ML-DFT-r2SCAN predicts that Pt3Co/a-ZrO2, with 2 O/nm² at the interface (remark: a learned potential made the glass; this method failed a lab check) has a gate electrode EWF of 5.3 eV.

ML-r2SCAN+rVV10 gives amorphous Ga16S4Se80 (remark: a learned potential made the glass) a ρ of 4.3 g/cm^3.

ML-DFT-HSE06 gives Br4CeF2Rb2 (C2/m) an estimated E_gap of 2.6 eV.

ML-r2SCAN+rVV10 with HSE06 band edges predicts that a tin-on-arsenic substitution (Sn_{As}) in AsCa3Cl3 (Pm-3m) (in the growth that favours it most) (remark: further charges may be stable) has a defect formation enthalpy with the Fermi energy at midgap of 1.1 eV.

ML-DFT-HSE06 predicts that HfS4Sn(001) (I41/a) (from the bulk band edges) has an ionization energy of 6.9 eV.

ML-DFT-r2SCAN predicts that Ir3Mo4Nb3Zr6 (Fd-3m) has a bulk elastic modulus of 195 GPa.

ML-DFT (LDA) gives Ru3Ta(001) (I4/mmm) a work function of 4.7 eV.

ML-DFT-r2SCAN predicts that BaCaO2 (I41/amd) has a G of 43 GPa.